Estimates, from a fitted model

RT ML-estimated ε_0 of ZrSO5: 11.9